Surrogate-model predictions

formula	symmetry	system	method	remark	result
wurtzite GaN	P63mc	Te on N's site next to interstitial N	ML-estimated HSE06	shallow levels aren't counted	(4+/2+) charge transition level above the VBM 0.43 eV
low quartz (silica)	-	As_Si–Te_O complex	estimated HSE06	shallow levels aren't counted	(2+/+) charge transition level above the VBM 0.31 eV
monoclinic HfO2	P21/c	Cd on Hf's site next to interstitial Ni	ML-predicted HSE06	shallow levels aren't counted	(2+/+) charge transition level above the VBM 0.49 eV
w-aluminum nitride	-	As_N–Fe_Al complex	surrogate HSE06	shallow levels aren't counted	(0/-) charge transition level above the VBM 3.42 eV
zinc-blende gallium phosphide	No. 216	Sc_Ga–Ta_Ga complex	surrogate HSE06	shallow levels aren't counted	(0/-) charge transition level above the VBM 2.23 eV
diamond cubic Si	Fd-3m	interstitial Cr next to interstitial vanadium (V, which isn't a vacancy)	surrogate HSE06	shallow levels aren't counted	(2+/+) charge transition level above the VBM 0.28 eV
monoclinic HZO	No. 7	Li_Hf–Y_Zr complex, ordered alloy structure	ML-predicted HSE06	shallow levels aren't counted	(2-/4-) charge transition level above the VBM 1.92 eV
α-Al2O3	R-3c	Sn on Al's site next to a vacancy of O	estimated HSE06	shallow levels aren't counted	(2-/3-) charge transition level above the VBM 7.76 eV
zinc-blende gallium arsenide	No. 216	pair made of a carbon substitutional on arsenic and interstitial vanadium	ML-estimated HSE06	shallow levels aren't counted	(+/0) charge transition level above the VBM 0.76 eV
2H-molybdenum disulfide	-	Ni_Mo–Se_S complex	estimated HSE06	shallow levels aren't counted	(2-/3-) charge transition level above the VBM 1.41 eV
monoclinic ZrO2	P21/c	Ge on Zr's site next to W on Zr's site	ML-estimated HSE06	shallow levels aren't counted	(-/2-) charge transition level above the VBM 3.99 eV
alpha-quartz germanium dioxide	-	Ag_Ge–Va_Ge complex	ML-HSE06	shallow levels aren't counted	(0/-) charge transition level above the VBM 1.91 eV
h-boron nitride	-	Hf_B–O_N complex	ML-estimated HSE06	shallow levels aren't counted	(+/0) charge transition level above the VBM 2.91 eV
C	Fd-3m	In on C's site next to Mg on C's site	estimated HSE06	shallow levels aren't counted	(0/-) charge transition level above the VBM 2.18 eV
zinc-blende InP	F-43m	Fe on In's site next to Zn on In's site	ML-predicted HSE06	shallow levels aren't counted	(-/2-) charge transition level above the VBM 1.04 eV
4H-silicon carbide	-	pair made of a vanadium substitutional on silicon and interstitial copper	ML-predicted HSE06	shallow levels aren't counted	(0/-) charge transition level above the VBM 3.01 eV